Rough figures, taken from calculations and perturbed at random

approximate HSE06 run on C (Fd-3m), +1 state of diffusing As interstitials, diamond-cubic, unpaired electrons: 2 (remark: If the spin changes on the way, to 0 unpaired electrons, the barrier in r2SCAN could be as low as 7.98 eV; If the spin changes on the way, to 0 unpaired electrons, the barrier in HSE06 could be as low as 7.86 eV) finished: rate-limiting migration barrier (in all three dimensions) = 8.36 eV